## orthorhombic Ag7P3Pb2S12 in #62, at a temperature of 300 K
ML-r2SCAN results
lattice thermal diffusivity: 0.280 mm²/s

## hexagonal DyMgAu in #189
ML-r2SCAN results
resistivity times mean free path: 15.7 ×10⁻¹⁶ Ω m²